LaCu4Zn (F-43m) | ML-GGA-PBEsol | shear elastic modulus: 30.9 GPa